Au4 In17 Si2 Ta5 (Cmmm) by ML-r2SCAN meta-GGA => resistivity–mean free path product (ρλ) 28.4 ×10⁻¹⁶ Ω m²
Ag6 Au10 Ca1 Ga4 Ge1 (Pm) by ML-r2SCAN meta-GGA => resistivity–mean free path product (ρλ) 16.0 ×10⁻¹⁶ Ω m²
Zr12Mn4As2C2N (P-3m1) by ML-r2SCAN meta-GGA => resistivity–mean free path product (ρλ) 37.9 ×10⁻¹⁶ Ω m²
Al1 S2 Ta1 (P6_3/mmc) by ML-r2SCAN meta-GGA => resistivity–mean free path product (ρλ) 43.0 ×10⁻¹⁶ Ω m²
Cu1 Fe1 Ir1 Si1 (F-43m) by ML-r2SCAN meta-GGA => resistivity–mean free path product (ρλ) 12.3 ×10⁻¹⁶ Ω m²
AsMg3Co8 (P3m1) by ML-r2SCAN meta-GGA => resistivity–mean free path product (ρλ) 12.9 ×10⁻¹⁶ Ω m²
La2 Si3 Y1 (Fmmm) by ML-r2SCAN meta-GGA => resistivity–mean free path product (ρλ) 30.2 ×10⁻¹⁶ Ω m²
Al1 Au3 (C2/m) by ML-r2SCAN meta-GGA => resistivity–mean free path product (ρλ) 11.9 ×10⁻¹⁶ Ω m²
Fe1 La1 Ni1 (Imma) by ML-r2SCAN meta-GGA => resistivity–mean free path product (ρλ) 19.1 ×10⁻¹⁶ Ω m²
Zr2Pt2Ge (C2/c) by ML-r2SCAN meta-GGA => resistivity–mean free path product (ρλ) 19.4 ×10⁻¹⁶ Ω m²
Sr2 Y1 (I4/mmm) by ML-r2SCAN meta-GGA => resistivity–mean free path product (ρλ) 41.6 ×10⁻¹⁶ Ω m²
Ca2La2Mg2Nb8VAg2 (P-1) by ML-r2SCAN meta-GGA => resistivity–mean free path product (ρλ) 23.4 ×10⁻¹⁶ Ω m²
Ba1 Ga3 Hg1 (Pm-3m) by ML-r2SCAN meta-GGA => resistivity–mean free path product (ρλ) 16.8 ×10⁻¹⁶ Ω m²
Fe8 Ti1 V3 (R3m) by ML-r2SCAN meta-GGA => resistivity–mean free path product (ρλ) 12.2 ×10⁻¹⁶ Ω m²
Ca3 Se8 Y4 (C2/m) by ML-r2SCAN meta-GGA => resistivity–mean free path product (ρλ) 30.0 ×10⁻¹⁶ Ω m²
Au1 In1 Nb6 (P4/nmm) by ML-r2SCAN meta-GGA => resistivity–mean free path product (ρλ) 11.6 ×10⁻¹⁶ Ω m²
FeIr3Al2 (P4/mmm) by ML-r2SCAN meta-GGA => resistivity–mean free path product (ρλ) 21.5 ×10⁻¹⁶ Ω m²
Ac1 Bi6 In2 (Immm) by ML-r2SCAN+rVV10 => resistivity–mean free path product (ρλ) 23.9 ×10⁻¹⁶ Ω m²
As4 Nb8 Si9 Ti3 (P4mm) by ML-r2SCAN meta-GGA => resistivity–mean free path product (ρλ) 26.4 ×10⁻¹⁶ Ω m²
Ag1 Nb1 Rh15 V3 Zr20 (P-4) by ML-r2SCAN meta-GGA => resistivity–mean free path product (ρλ) 22.0 ×10⁻¹⁶ Ω m²
Cu6 V1 (R-3m) by ML-r2SCAN meta-GGA => resistivity–mean free path product (ρλ) 13.1 ×10⁻¹⁶ Ω m²
Mg7Pd2Zn (P3m1) by ML-r2SCAN meta-GGA => resistivity–mean free path product (ρλ) 12.2 ×10⁻¹⁶ Ω m²
AgGa4Al5 (Pmmm) by ML-r2SCAN meta-GGA => resistivity–mean free path product (ρλ) 7.4 ×10⁻¹⁶ Ω m²
Ga1 Ge2 Ir3 Zn6 (C2) by ML-r2SCAN meta-GGA => resistivity–mean free path product (ρλ) 24.4 ×10⁻¹⁶ Ω m²